Estimated by a model fitted to DFT

hafnium silicate [I41/amd], pair made of fluorine in an interstitial position and aluminum on the silicon site (F(i)–Al(Si)) by surrogate HSE06 hybrid DFT -> binding energy (positive if they attract) (between neutral defects) 1.45 eV
β-gallium oxide [C2/m], pair made of lutetium on the gallium site and chlorine on the oxygen site (Lu(Ga)–Cl(O)) by ML-HSE06 hybrid DFT -> binding energy (positive if they attract) (Cl_O(+1) + Lu_Ga(0) → Cl_O–Lu_Ga(+1)) -0.18 eV
β-Si3N4 [P63/m], B on Si's site next to Na on Si's site by estimated HSE06 hybrid DFT -> binding energy (positive if they attract) (B_Si(-1) + Na_Si(-1) → B_Si–Na_Si(-2)) 0.43 eV
low quartz (silica), pair made of lithium in an interstitial position and cadmium on the silicon site (Li(i)–Cd(Si)) by estimated HSE06 hybrid DFT -> binding energy (positive if they attract) (between neutral defects) 7.42 eV
cubic diamond (carbon), pair made of nickel in an interstitial position and a lattice vacancy (Ni(i)–V(C)) by ML-HSE06 hybrid DFT -> binding energy (positive if they attract) (between neutral defects) 6.53 eV
4H-silicon carbide, pair made of zirconium on the silicon site and magnesium on the silicon site (Zr(Si)–Mg(Si)) by ML-estimated HSE06 hybrid DFT -> binding energy (positive if they attract) (Mg_Si(-1) + Zr_Si(0) → Mg_Si–Zr_Si(-1)) 0.13 eV
hexagonal lanthanum oxide [P-3m1], pair made of an oxygen vacancy and lutetium on the lanthanum site (V(O)–Lu(La)) by surrogate HSE06 hybrid DFT -> binding energy (positive if they attract) (Lu_La(0) + v_O(-2) → Lu_La–v_O(-2)) 0.08 eV
c-boron nitride, pair made of a nitrogen vacancy and sodium on the boron site (V(N)–Na(B)) by ML-HSE06 hybrid DFT -> binding energy (positive if they attract) (Fermi level at the conduction band's bottom) 2.43 eV
Si2N2O [Cmc21], Al on Si's site next to Ga on N's site by estimated HSE06 hybrid DFT -> binding energy (positive if they attract) (Al_Si(0) + Ga_N(+2) → Al_Si–Ga_N(+2)) 2.57 eV
2H-tungsten disulfide [P63/mmc], pair made of oxygen in an interstitial position and manganese in an interstitial position (O(i)–Mn(i)) by ML-predicted HSE06 hybrid DFT -> binding energy (positive if they attract) (Mn_i(+1) + O_i(-2) → Mn_i–O_i(-1)) 1.41 eV
HZO [Pc], pair made of rhenium on the zirconium site and boron on the zirconium site (Re(Zr)–B(Zr)), atomically ordered alloy by ML-estimated HSE06 hybrid DFT -> binding energy (positive if they attract) (between neutral defects) 2.95 eV
bixbyite yttrium oxide, pair made of manganese in an interstitial position and fluorine on the oxygen site (Mn(i)–F(O)) by ML-HSE06 hybrid DFT -> binding energy (positive if they attract) (F_O(+1) + Mn_i(+3) → F_O–Mn_i(+4)) -0.86 eV